Rough figures, taken from calculations and perturbed at random

compound	symmetry	case	method	remark	transition level above valence band (-4/-6) [eV]
HfO2	No. 29	oxygen–hafnium divacancy (V_{O}–V_{Hf})	approximate HSE06	v_Hf–v_O(-4) may not be converged; v_Hf–v_O(-6) may not be converged	6.37